# Predictions of a model fitted to DFT for possibly hypothetical materials (not first-principles results)

According to an ML model of the study of a defect (r2SCAN, against HSE06's band edges), a chlorine dopant on an oxygen site in PZT 50/50 (Pb₂ZrTiO₆) (No. 107) (remark: further charges may be stable) has a ΔHf of the defect at EF = E_VBM + Eg/2 in its most favorable growth limit of 1.32 eV.
At the ML-r2SCAN with HSE06 band edges level, an aluminum dopant on a zinc site in ZnBa₂N₂ (No. 139) (optimal growth conditions for forming the defect) (remark: further charges may be stable) shows a formation energy with the Fermi level at midgap of 1.27 eV.
At the ML model of the study of a defect (r2SCAN, against HSE06's band edges) level, interstitial H in Cd4SeS3 (Pmn21) (remark: further charges may be stable) shows a ΔHf of the defect at EF = E_VBM + Eg/2 in its most favorable growth limit of 1.20 eV.
At the ML model of the study of a defect (r2SCAN, against HSE06's band edges) level, phosphorus at an interstitial site in CoSb2-type iridium pernitride (remark: further charges may be stable) shows a ΔHf of the defect at EF = E_VBM + Eg/2 in its most favorable growth limit of 8.50 eV.
According to ML-r2SCAN with HSE06 band edges, a carbon dopant on an arsenic site in orthorhombic Cu₃AsS₄ (optimal growth conditions for forming the defect) (remark: further charges may be stable) has a formation energy with the Fermi level at midgap of 1.43 eV.
According to ML-r2SCAN with HSE06 band edges, an indium dopant on a hydrogen site in C₇H₃Li₂NO₄ (No. 15) (optimal growth conditions for forming the defect) (remark: further charges may be stable) has a formation energy with the Fermi level at midgap of 2.62 eV.
According to ML-r2SCAN+rVV10 with HSE06 band edges, the chlorine self-interstitial in HgCd₇Br₄Cl₁₂ (No. 166) (optimal growth conditions for forming the defect) (remark: further charges may be stable) has a formation energy with the Fermi level at midgap of 2.02 eV.
At the ML-r2SCAN with HSE06 band edges level, a nitrogen dopant on an oxygen site in AgBaP₃O₉ (No. 19) (optimal growth conditions for forming the defect) (remark: further charges may be stable) shows a formation energy with the Fermi level at midgap of 1.63 eV.